Rough figures, taken from calculations and perturbed at random.

The association energy (positive means attraction) for Si_N (q = +1) + Ti_Si (q = 0) → (Si_N-Ti_Si) (q = +1) obtained with approximate r2SCAN meta-GGA for Si on N's site next to Ti on Si's site in β-Si3N4 (P63/m) is about 0.33 eV.
The short answer is that the approximate HSE06 hybrid DFT association energy (positive means attraction) for Fermi level at the conduction band minimum for the boron-chlorine pair (B_C–Cl_C) in 4H-CSi is 0.26 eV.
Approximate HSE06 hybrid DFT | the fluorine-tantalum pair (F_O–Ta_Hf) in hafnium zirconium oxide HfZrO4 (Pc, ordered alloy) | association energy (positive means attraction) for F_O (q = +1) + Ta_Hf (q = +1) → (F_O-Ta_Hf) (q = +2) | about -0.11 eV
At the approximate HSE06 hybrid DFT level, the association energy (positive means attraction) for Cl_O (q = +1) + N_O (q = -1) → (Cl_O-N_O) (q = 0) for the chlorine-nitrogen pair (Cl_O–N_O) in monoclinic O2Zr (P2_1/c) is about 0.2 eV.
Approximate PBE0 | the magnesium-copper pair (Mg_Al–Cu_i) in α-Al2O3 (remark: the host may rearrange around Mg_Al–Cu_i(-2); Mg_Al–Cu_i can rearrange into a lower defect; the host may rearrange around Cu_i(-1)) | association energy (positive means attraction) for Mg_Al (q = -1) + Cu_i (q = -1) → (Mg_Al-Cu_i) (q = -2) | 0.07 eV
Method: approximate HSE06 hybrid DFT; property: association energy (positive means attraction) for Sr_Hf (q = -2) + V_O (q = -2) → (Sr_Hf-V_O) (q = -4); structure: the strontium-vacancy pair (Sr_Hf–V_O) in hafnium zirconium oxide HfZrO4 (Pc, ordered alloy); value: -0.13 eV.
Approximate HSE06 hybrid DFT puts the association energy (positive means attraction) for Fermi level at the host's own trapped hole's level for the scandium-vacancy pair (Sc_Hf–V_O) in polar orthorhombic HfO2 (Pca2_1) (remark: the host may rearrange around Sc_Hf(+1)) at 0.19 eV.
The approximate r2SCAN meta-GGA data give the association energy (positive means attraction) for Mg_Al (q = -1) + N_O (q = +2) → (Mg_Al-N_O) (q = +1) for the magnesium-nitrogen pair (Mg_Al–N_O) in rhombohedral perovskite AlLaO3 (remark: Mg_Al–N_O(+1) has rearranged away from the named sites; the host may rearrange around Mg_Al–N_O(+1); the host may rearrange around N_O(+2)) as about 0.41 eV.
For the association energy (positive means attraction) for F_O (q = +1) + O_i (q = -2) → (F_O-O_i) (q = -1) of F on O's site next to interstitial O in cubic Y2O3 (Ia-3) (remark: F_O–O_i(-1) has rearranged away from the named sites), approximate PBE0 yields about 1.61 eV.
Q: What is the approximate HSE06 hybrid DFT association energy (positive means attraction) for F_O (q = +1) + H_i (q = +1) → (F_O-H_i) (q = +2) for F on O's site next to interstitial H in InGaZnO4 (P2/m, an ordered alloy)? A: -0.23 eV.
The association energy (positive means attraction) for Fermi level in the middle of the gap that approximate HSE06 hybrid DFT assigns to Ca on Ga's site next to P on N's site in wurtzite GaN (P63mc) (remark: Ca_Ga–P_N can rearrange into a lower defect) is -0.33 eV.
When Cd on Ga's site next to a vacancy of P in zinc-blende GaP (F-43m) (remark: v_P can rearrange into a lower defect) is treated with approximate r2SCAN meta-GGA, the association energy (positive means attraction) for Cd_Ga (q = -1) + V_P (q = +1) → (Cd_Ga-V_P) (q = 0) is 0.8 eV.
If you need the association energy (positive means attraction) for Be_C (q = -1) + Mg_C (q = 0) → (Be_C-Mg_C) (q = -1) for the beryllium-magnesium pair (Be_C–Mg_C) in diamond (C), approximate r2SCAN meta-GGA gives about 4.9 eV.
